Surrogate-model predictions

Within ML-estimated HSE06, vanadium migration by the interstitial mechanism in GeO2 (P3121) (α-quartz, charge +1) is found to have a migration barrier of 0.72 eV.
A nearest-neighbor In$_{Ge}$–Y$_{Si}$ pair in zincblende Si$_{0.5}$Ge$_{0.5}$ (F$\bar{4}$3m, cubic) (an ordered alloy) was studied in ML-estimated HSE06, where its pairing energy for In$_{Ge}$′ + Y$_{Si}^{×}$ -> (In$_{Ge}$–Y$_{Si}$)′ (positive means attraction) equals 0.26 eV.
A nearest-neighbor C$_{O}$–K$_{i}$ pair in monoclinic hafnium(IV) oxide (P2$_1$/c, monoclinic) was studied in estimated HSE06, where its pairing energy for neutral defects (positive means attraction) equals 3.31 eV.
Within estimated HSE06, Se migration by the vacancy mechanism in CdTe (F-43m) (zinc-blende, on Te's site, paired with a vacancy of Te, charge 0) is found to have a migration barrier of 1.79 eV.
A nearest-neighbor C$_{i}$–N$_{i}$ pair in cubic diamond (carbon) was studied in surrogate HSE06, where its pairing energy for E$_F$ at the CBM (positive means attraction) equals 3.41 eV.
Within estimated HSE06, the Re–vacancy pair moving on the Zn sublattice in zinc monoselenide (ZnSe) (q = -1) is found to have a migration barrier of 1.88 eV.
Within surrogate HSE06, a nearest-neighbor P$_{Ga}$–V$_{As}$ pair in gallium monoarsenide (GaAs) is found to have a pairing energy for P$_{Ga}^{•}$ + V$_{As}^{•}$ -> (P$_{Ga}$–V$_{As}$)$^{••}$ (positive means attraction) of 0.81 eV.
Within surrogate HSE06, a nearest-neighbor S$_{O}$–H$_{i}$ pair in α-aluminum(III) oxide (R$\bar{3}$c, rhombohedral) is found to have a pairing energy for S$_{O}^{×}$ + H$_{i}^{•}$ -> (S$_{O}$–H$_{i}$)$^{•}$ (positive means attraction) of 0.7 eV.